Learned estimates of DFT results for materials that may not exist

ML-r²SCAN run on a-Al2O3–Pd3Ta interface, interfacial oxygen 4.5 nm⁻² (remark: a learned potential made the glass) finished: unrelaxed W_sep = 2.53 J/m^2
ML-r²SCAN run on a-ZrO2–Ag3Ir interface (remark: a learned potential made the glass; this method failed a lab check) finished: effective gate work function φ_m,eff = 4.15 eV
ML-r²SCAN run on amorphous Hf53Zr38La9 oxide (remark: a learned potential made the glass) finished: static dielectric constant = 21.6
ML-r²SCAN run on La2O(CN2)2 (110) (#15) finished: surface energy σ = 0.69 J/m^2